{"formula": "amorphous zirconium lanthanum strontium zinc oxide (Zr0.65La0.14Sr0.12Zn0.09O1.72)", "xc": "ML-r²SCAN with HSE06's shift", "remark": "a learned potential made the glass; this method failed a lab check", "estimated E_Tauc [eV]": 5.19}